All values below are estimates from a machine-learned model of what the named method would give, not calculations or measurements. Some random noise has been added.

For C(Ce)-V(O) in fluorite cerium dioxide, we find the ML-estimated HSE06 binding energy (positive if they attract) (between neutral defects) to be 0.8 eV.
In this work, the Eb (positive means attraction) for neutral pair from neutral constituents for Re on Al's site next to interstitial Fe in theta-Al2O3 (C2/m) at the ML-estimated HSE06 level is about 2.5 eV.
ML-estimated HSE06 puts the complex binding energy (isolated defects minus complex) for neutral pair from neutral constituents for the hydrogen–chromium complex (H_Ge–Cr_i) in zinc-blende SiGe (ordered alloy structure) at 2.3 eV.
For a system consisting of a complex of Be on the Ce site and Se on the O site in ceria (cerium(IV) oxide) (Fm$\bar{3}$m), the ML-estimated HSE06 binding energy (neutral defects, energy released on pairing) is about 2.3 eV.
Note on the interface between Pt(001) and RuO₂(110) containing 3.1 H atoms per square nanometre (remark: this method has passed no lab check, and failed one on pairs that react): interfacial work of separation with ML-estimated r2SCAN+rVV10 is 1.90 J/m2.
What does ML-estimated HSE06 give for the binding energy (positive if they attract) (between neutral defects) of the Co–vacancy complex (Co_i–Vac_Zr) in baddeleyite (zirconia)? about 8.3 eV.
Applied to the RuAl(110)/Sr-terminated SrZrO₃(101) boundary decorated with 13.4 atoms of Cl per square nanometre (remark: not checked against measurements), ML-estimated r2SCAN gives the relaxed interfacial work of separation as 1.0 J/m2.
The ML-estimated r2SCAN+rVV10 relaxed work of adhesion for an interface holding Cl at a coverage of 1.10 ML between Pb(001) and Mo₂C(101) (remark: this method has passed no lab check, and failed one on pairs that react) is about 0.3 J/m2.
Note on a pair made of Zn at the Ti position and vanadium at the Ti position in anatase titanium dioxide (I4$_{1}$/amd): pairing energy for neutral defects (> 0 is attractive) with ML-estimated HSE06 is 3.1 eV.
